AlPSe4 (space group P-42c) by ML-r2SCAN+rVV10 -> hole mass 1.2 m_0